1. GaW2Ge3 (1 1 0) surface in I4: ML-DFT (r2SCAN) ΔE_H2O* (r2SCAN) -0.60 eV
2. PbHfO3/YInO3 interface, (001) orientation, at the in-plane lattice constant of YInO3: an ML model of a dielectric-dependent hybrid+SOC (remark: this method failed a lab check) conduction band offset ΔEc (positive if lower in PbHfO3) 0.95 eV
3. trithorium tetranitride (01-15) surface in R-3m: ML-DFT (r2SCAN) ionization energy 3.40 eV
4. Pt7Cu/AlSb(110) interface: ML-DFT (r2SCAN) interface energy per unit area -1.97 J m-2
5. amorphous Hf-Zr-Si-O (cation ratio Hf:Zr:Si = 54:28:18): ML-r2SCAN with HSE06's shift (remark: a learned potential made the glass; this method failed a lab check) estimated optical band gap (Tauc) 5.41 eV
6. P2_1/m ZrSe3(001) on top of Fm-3m GeTe(100): ML-r2SCAN+rVV10 (remark: this method failed a lab check) work of separation (WoS) 0.35 J m-2
7. Fe3Zn2CaO8 in R-3m: ML-hybrid DFT (HSE06) estimated energy gap 0.00 eV
8. InCd2AgS4 in I-42m: ML-r2SCAN+rVV10 lattice contribution to the thermal conductivity at 300 K (directional average, single isotope per element, r2SCAN + BTE) 1.91 W/(m·K)
9. CaSr2P2 in Ibam, point defect La(Ca), in the growth that favours it most: ML-r2SCAN+rVV10 with HSE06 band edges (remark: further charges may be stable) energy of defect formation with the Fermi level at the gap centre 0.40 eV
10. Cr2Si3 in Imm2: ML-DFT (r2SCAN) G 142 GPa
11. VNi3/InAlAs2(001) interface: ML-DFT (r2SCAN) interface energy per unit area 0.91 J m-2
12. Sr2Si3O9 in I23: ML-DFT (r2SCAN) G 43.3 GPa